Estimates for ideal, clean interfaces

[ML-estimated r2SCAN+rVV10] OsSi (100)/Ag₂GeS₃ (100) interface: work of separation = 1.92 J/m²
[ML-estimated r2SCAN+rVV10] PdCoO₂ (0001)/MnPd (110) interface: work of separation = 4.21 J/m²
[ML-estimated r2SCAN+rVV10] ScRh₃ (111)/LaZn (111) interface: work of separation = 3.37 J/m²
[ML-estimated r2SCAN+rVV10] Nb₃Te (110)/Ca₂Nb₂O₇ (110) interface (remark: this method failed a lab check: work of separation): work of separation = 2.23 J/m²
[ML-estimated r2SCAN+rVV10] I41md TaAs(001) on P-421c Pd4S(001): work of separation = 4.41 J/m²
[ML-estimated r2SCAN+rVV10] Pb (001) in contact with scheelite-structured LiYF₄ (101) (remark: this method failed a lab check: a work of adhesion's change between two substrates): work of separation = 0.26 J/m²
[ML-estimated r2SCAN+rVV10] ThSe (100)/PdCoO₂ (0001) interface: work of separation = 4.87 J/m²
[ML-estimated r2SCAN+rVV10] LaTaO₄ (100)/CaZrO₃ (001) interface: work of separation = 1.53 J/m²